Estimated by a model fitted to DFT

orthorhombic HfO2 (#29), substitutional Sn impurity at the Hf site next to an O vacancy by surrogate HSE06 hybrid DFT => binding energy (positive if they attract) (between neutral defects) 1.54 eV
beta-Si3N4, substitutional K impurity at the Si site next to a substitutional O impurity at the N site by surrogate HSE06 hybrid DFT => binding energy (positive if they attract) (between neutral defects) 5.61 eV
cassiterite (SnO2), substitutional Be impurity at the Sn site next to a substitutional Sc impurity at the Sn site by ML-predicted HSE06 hybrid DFT => binding energy (positive if they attract) (Be_Sn(0) + Sc_Sn(0) → Be_Sn–Sc_Sn(0)) 1.26 eV
cubic Cu2O (#224), substitutional Zr impurity at the Cu site next to a Li interstitial by ML-predicted HSE06 hybrid DFT => binding energy (positive if they attract) (Zr_Cu(0) + Li_i(+1) → Zr_Cu–Li_i(+1)) 0.24 eV
monoclinic ZnGaInO4 (#10), substitutional Ca impurity at the Ga site next to a substitutional Sn impurity at the In site, ordered alloy structure by ML-estimated HSE06 hybrid DFT => binding energy (positive if they attract) (between neutral defects) 2.83 eV
2H-MoS2 (P63/mmc), P on S's site next to Si on Mo's site by surrogate HSE06 hybrid DFT => binding energy (positive if they attract) (P_S(-1) + Si_Mo(0) + h⁺ → P_S–Si_Mo(0)) 0.63 eV
alpha-quartz GeO2 (P3121), Ga on Ge's site next to Na on Ge's site by ML-HSE06 hybrid DFT => binding energy (positive if they attract) (Fermi level at the conduction band's bottom) -1.93 eV
β-Ga2O3, substitutional Ta impurity at the Ga site next to a F interstitial by surrogate HSE06 hybrid DFT => binding energy (positive if they attract) (Ta_Ga(+1) + F_i(-1) → Ta_Ga–F_i(0)) 0.83 eV
alpha-quartz SiO2, substitutional Zn impurity at the Si site next to an O vacancy by ML-estimated HSE06 hybrid DFT => binding energy (positive if they attract) (between neutral defects) 5.59 eV
4H-SiC (#186), substitutional Ga impurity at the C site next to a substitutional S impurity at the C site by ML-predicted HSE06 hybrid DFT => binding energy (positive if they attract) (Ga_C(-1) + S_C(+2) → Ga_C–S_C(+1)) 0.92 eV
zinc blende InP (#216), substitutional Cd impurity at the In site next to a substitutional W impurity at the In site by ML-HSE06 hybrid DFT => binding energy (positive if they attract) (Cd_In(-1) + W_In(+3) → Cd_In–W_In(+2)) 0.83 eV
CuAu-I ordered In0.5Ga0.5As, substitutional Ge impurity at the In site next to a substitutional Si impurity at the In site, ordered alloy structure by surrogate HSE06 hybrid DFT => binding energy (positive if they attract) (between neutral defects) -0.34 eV